- CuInZrSe₂S in P-3m1: ML-r2SCAN+rVV10 N(EF) 0.037 per eV per atom